compound & space group & case & theory & remark & result \\
\hline
Ga$_{2}$InTi$_{2}$YO$_{10}$ & Pbam & - & ML-r2SCAN & - & clamped-ion dielectric permittivity ε(∞) 4.59 \\
amorphous Ge64Al36 oxide & - & - & ML-r2SCAN with HSE06's shift & a learned potential made the glass; this method failed a lab check & estimated Tauc gap 4.50 eV \\
Pd(110)–1L SnSe interface & - & - & ML-r2SCAN+rVV10 & - & rigid work of separation 3.11 J m-2 \\
PbInGd & Cmmm & (021) surface & ML-r2SCAN & - & vacuum work function 3.69 eV \\